Estimates, from a fitted model

For each compound: ML-estimated electron effective mass m_e* [m₀]; ML-estimated band gap [eV]
SnC: 0.186, 1.62
indium(III) chloride: 0.60, 5.10